Within ML-r²SCAN+rVV10, Ag(111) on top of Ca-terminated orthorhombic perovskite-structured CaZrO3(010) (remark: this method failed a lab check) is found to have a work of separation of 0.78 J/m².
Within ML-r²SCAN with HSE06 band edges, a Mo3Ga/β-Ga2O3(100) Schottky contact (remark: this method failed a lab check) is found to have an electron barrier of 0.44 eV.
Within ML-DFT (r2SCAN), FNSr2 (Fd-3m) (at a temperature of 300 K) is found to have an isotopically pure lattice thermal conductivity of 2.41 W/(m K).
Fm-3m TiN(100) on I-42d CuAlTe2(110) was studied in ML-r²SCAN+rVV10 with HSE06 band edges (remark: this method failed a lab check), where its electron barrier equals 1.40 eV.
Within ML-DFT (r2SCAN), BaPt16Sb2SrY (R-3m) is found to have a shear modulus of 52 GPa.
Within ML-hybrid DFT (HSE06), N11Sn6Y3 (P4bm) is found to have an estimated band gap of 2.17 eV.
Within ML-hybrid DFT (HSE06), the (101) face of Ca6Sb2Te3 (C2/m) (from the bulk band edges) is found to have an ionization potential of 3.95 eV.
CsCoPtO4 (P4122) was studied in ML-DFT (r2SCAN), where its bulk modulus equals 94 GPa.
Ba3CaBi8 (P4/mmm) was studied in ML-PBEsol + SOC, where its resistivity at 300 K equals 58 μΩ cm.
The (021) face of Cu2RhSr8 (C2/m) was studied in ML-DFT (r2SCAN), where its surface energy equals 0.39 J/m².
Within ML-DFT (r2SCAN), Sr2TeSe5 (Cmm2) is found to have an electronic permittivity of 10.6.
Li2S6O4Cl2·2H2O (P2_1/c) was studied in ML-r²SCAN+rVV10, where its estimated band gap equals 3.08 eV.